Approximate values from a learned model (not first-principles results).

We ran an ML model of a dielectric-dependent hybrid with spin–orbit coupling on a LaGaxSc1−xO3 (x = 0.75)/KxAg1−xTaO3 (x = 0.5) heterostructure, (001) orientation, at the in-plane lattice constant of SrTiO3 (remark: this method failed a lab check) and found that its conduction band offset of K0.5Ag0.5TaO3 with respect to LaGa0.75Sc0.25O3 is -2.75 eV.
We ran an ML model of a dielectric-dependent hybrid with spin–orbit coupling on a β-AlxIn1−xGaO3 (x = 0.75)/β-(AlxIn1−x)2O3 (x = 0.75) heterostructure, (001) orientation, at the in-plane lattice constant of β-Ga2O3 (remark: this method failed a lab check) and found that its conduction band offset of β-Al1.5In0.5O3 with respect to β-Al0.75In0.25GaO3 is 0.37 eV.
We ran an ML model of a dielectric-dependent hybrid with spin–orbit coupling on a BaxSr1−xHfO3 (x = 0.5)/SrZrxTi1−xO3 (x = 0.25) heterostructure, (001) orientation, at the in-plane lattice constant of La0.5Bi0.5In0.5Y0.5O3 (remark: this method failed a lab check) and found that its conduction band offset of SrZr0.25Ti0.75O3 with respect to Ba0.5Sr0.5HfO3 is -1.93 eV.
We ran an ML model of a dielectric-dependent hybrid with spin–orbit coupling on a β-AlxIn1−xGaO3 (x = 0.5)/β-Al1.25In0.5Ga0.25O3 heterostructure, (010) orientation, at the in-plane lattice constant of β-Ga2O3 (remark: this method failed a lab check) and found that its conduction band offset of β-Al1.25In0.5Ga0.25O3 with respect to β-Al0.5In0.5GaO3 is 0.53 eV.
When a BaSnO3/Sr0.5Pb0.5Zr0.5Ge0.5O3 heterostructure, (001) orientation, at the in-plane lattice constant of BaHf0.25Ti0.75O3 is calculated with an ML model of a dielectric-dependent hybrid with spin–orbit coupling (remark: this method failed a lab check), the conduction band offset of Sr0.5Pb0.5Zr0.5Ge0.5O3 with respect to BaSnO3 is 2.42 eV.
When a LaGaxSc1−xO3 (x = 0.5)/LaScO3 heterostructure, (001) orientation, at the in-plane lattice constant of LaScO3 is calculated with an ML model of a dielectric-dependent hybrid with spin–orbit coupling (remark: this method failed a lab check), the conduction band offset of LaScO3 with respect to LaGa0.5Sc0.5O3 is -0.25 eV.
We ran an ML model of a dielectric-dependent hybrid with spin–orbit coupling on a LaScO3/LaxY1−xScO3 (x = 0.5) heterostructure, (001) orientation, at the in-plane lattice constant of SrZr0.5Hf0.5O3 (remark: this method failed a lab check) and found that its conduction band offset of La0.5Y0.5ScO3 with respect to LaScO3 is 0.02 eV.
When a KTaO3/LaScO3 heterostructure, (001) orientation, at the in-plane lattice constant of SrHf0.75Ti0.25O3 is calculated with an ML model of a dielectric-dependent hybrid with spin–orbit coupling (remark: this method failed a lab check), the conduction band offset of LaScO3 with respect to KTaO3 is 2.52 eV.
When β-In0.25Ga1.75O3/β-Al0.5In0.5GaO3 on β-In0.5Ga1.5O3(−201) is calculated with an ML model of a dielectric-dependent hybrid with spin–orbit coupling (remark: this method failed a lab check), the conduction band offset of β-Al0.5In0.5GaO3 with respect to β-In0.25Ga1.75O3 is 0.26 eV.
We ran an ML model of a dielectric-dependent hybrid with spin–orbit coupling on a BaTixGe1−xO3 (x = 0.5)/SrZrxSn1−xO3 (x = 0.5) heterostructure, (001) orientation, at the in-plane lattice constant of Ba0.5Pb0.5TiO3 (remark: this method failed a lab check) and found that its conduction band offset of SrZr0.5Sn0.5O3 with respect to BaTi0.5Ge0.5O3 is 1.91 eV.
We ran an ML model of a dielectric-dependent hybrid with spin–orbit coupling on BaZr0.25Ge0.75O3/K0.5Na0.5Ta0.25Nb0.75O3 on KTaO3(001) (remark: this method failed a lab check) and found that its conduction band offset of K0.5Na0.5Ta0.25Nb0.75O3 with respect to BaZr0.25Ge0.75O3 is -0.73 eV.
We ran an ML model of a dielectric-dependent hybrid with spin–orbit coupling on a LaScO3/K0.5Na0.5Ta0.5Nb0.5O3 heterostructure, (001) orientation, at the in-plane lattice constant of SrSnO3 (remark: this method failed a lab check) and found that its conduction band offset of K0.5Na0.5Ta0.5Nb0.5O3 with respect to LaScO3 is -2.78 eV.